## amorphous Fe78B11Al11
ML-r²SCAN results
remark: a learned potential made the glass
E_form: 0.0 eV atom⁻¹

## amorphous La66Zr18Ta16 oxide
ML-r2SCAN+rVV10 results
remark: a learned potential made the glass
E_form: -3.6 eV atom⁻¹

## amorphous Ca43Ti26Pb26Ni5
ML-r²SCAN results
remark: a learned potential made the glass
E_form: -0.1 eV atom⁻¹

## a-Ni₆₅P₄Si₃₁
ML-r²SCAN results
remark: a learned potential made the glass
E_form: -0.4 eV atom⁻¹

## melt-quenched amorphous SiPZrOxNy (Si:P:Zr = 73:14:13, O:N = 81:19)
ML-r2SCAN+rVV10 results
remark: a learned potential made the glass
E_form: -2.6 eV atom⁻¹

## melt-quenched amorphous Ge₀.₉₆Ta₀.₀₄O₂.₀₂
ML-r2SCAN+rVV10 results
remark: a learned potential made the glass
E_form: -1.8 eV atom⁻¹

## melt-quenched amorphous H₁₁N₁₃O₆Si₇₀ (density 2.135 g/cm³)
ML-r2SCAN+rVV10 results
remark: a learned potential made the glass
E_form: -0.3 eV atom⁻¹

## melt-quenched amorphous Ge₃₄Pb₉Se₅₇
ML-r2SCAN+rVV10 results
remark: a learned potential made the glass
E_form: -0.2 eV atom⁻¹

## amorphous Al45Hf28La20Mg7 oxide
ML-r2SCAN+rVV10 results
remark: a learned potential made the glass
E_form: -3.5 eV atom⁻¹

## amorphous As15In14La71
ML-r2SCAN+rVV10 results
remark: a learned potential made the glass
E_form: -0.6 eV atom⁻¹

## melt-quenched amorphous Se₅₀Te₃₄Zr₁₆
ML-r2SCAN+rVV10 results
remark: a learned potential made the glass
E_form: -0.4 eV atom⁻¹

## amorphous Si42Al31Ti15H12 at 2.497 g/cm³
ML-r2SCAN+rVV10 results
remark: a learned potential made the glass
E_form: 0.0 eV atom⁻¹

## melt-quenched amorphous Mg₃S₄₉Te₄₈
ML-r2SCAN+rVV10 results
remark: a learned potential made the glass
E_form: 0.1 eV atom⁻¹

## a-Co₆₆Fe₂₅W₉
ML-r²SCAN results
remark: a learned potential made the glass
E_form: 0.2 eV atom⁻¹

## melt-quenched amorphous SiSrBaOxNy (Si:Sr:Ba = 56:28:16, O:N = 37:63)
ML-r2SCAN+rVV10 results
remark: a learned potential made the glass
E_form: -1.9 eV atom⁻¹

## a-B₁₄Fe₅₈Ta₂₈
ML-r²SCAN results
remark: a learned potential made the glass
E_form: 0.0 eV atom⁻¹

## melt-quenched amorphous La₀.₈₅Ta₀.₁Hf₀.₀₅O₁.₆₂₅
ML-r2SCAN+rVV10 results
remark: a learned potential made the glass
E_form: -3.7 eV atom⁻¹

## melt-quenched amorphous N₃₂Ta₆₈
ML-r²SCAN results
remark: a learned potential made the glass
E_form: -0.6 eV atom⁻¹

## amorphous Sb49Te23Po24As4
ML-r2SCAN+rVV10 results
remark: a learned potential made the glass
E_form: 0.1 eV atom⁻¹

## amorphous Al72Ni14B14 oxynitride with 70% N
ML-r2SCAN+rVV10 results
remark: a learned potential made the glass
E_form: -1.7 eV atom⁻¹

## a-Hf₄₄La₁₈Nb₃₈
ML-r²SCAN results
remark: a learned potential made the glass
E_form: 0.2 eV atom⁻¹

## Lu21.7Y11.4Ta4.9O62 glass
ML-r2SCAN+rVV10 results
remark: a learned potential made the glass
E_form: -3.7 eV atom⁻¹

## melt-quenched amorphous AlLaZrHfOxNy (Al:La:Zr:Hf = 60:19:17:4, O:N = 61:39)
ML-r2SCAN+rVV10 results
remark: a learned potential made the glass
E_form: -2.6 eV atom⁻¹

## melt-quenched amorphous Sb₂₂Se₇₈
ML-r2SCAN+rVV10 results
remark: a learned potential made the glass
E_form: 0.0 eV atom⁻¹

## amorphous Hf31Al29Y25Ca15 oxide
ML-r2SCAN+rVV10 results
remark: a learned potential made the glass
E_form: -3.6 eV atom⁻¹

## amorphous Ge35As5Te60
ML-r2SCAN+rVV10 results
remark: a learned potential made the glass
E_form: 0.1 eV atom⁻¹

## melt-quenched amorphous Ga₁₁H₂₉Si₆₀ (density 2.000 g/cm³)
ML-r2SCAN+rVV10 results
remark: a learned potential made the glass
E_form: 0.2 eV atom⁻¹

## melt-quenched amorphous Ga₁₁S₅₀Sb₄Te₃₅
ML-r2SCAN+rVV10 results
remark: a learned potential made the glass
E_form: -0.1 eV atom⁻¹

## amorphous Si51B27Sr22 oxide
ML-r2SCAN+rVV10 results
remark: a learned potential made the glass
E_form: -3.0 eV atom⁻¹

## melt-quenched amorphous Al₃₀As₁₂S₄₄Si₁₄
ML-r2SCAN+rVV10 results
remark: a learned potential made the glass
E_form: -0.8 eV atom⁻¹

## amorphous Na30Ga23Te47
ML-r2SCAN+rVV10 results
remark: a learned potential made the glass
E_form: -0.5 eV atom⁻¹

## melt-quenched amorphous Ge₅₃Se₁₈Te₂₉
ML-r2SCAN+rVV10 results
remark: a learned potential made the glass
E_form: 0.0 eV atom⁻¹